- AlC4N2H4Cl2 (space group C2/m, No. 12), point defect V_{N}: ML-DD-RSH-CAM (remark: further charges may be stable) transition level above valence band (0/-1) 3.72 eV
- BaLa2PdO5 (space group P4/mbm), Mg on La's site: ML-r²SCAN with HSE06 band edges (remark: further charges may be stable) transition level above valence band (0/-1) 0.61 eV
- calcium gallium sulfide (space group Fddd, No. 70), point defect Co_{S}: ML-r²SCAN with HSE06 band edges (remark: further charges may be stable) transition level above valence band (0/-1) 2.38 eV
- calcium monoaluminate (space group P21/m, No. 11), point defect Na_{Ca}: ML-r²SCAN with HSE06 band edges (remark: further charges may be stable) transition level above valence band (0/-1) 1.22 eV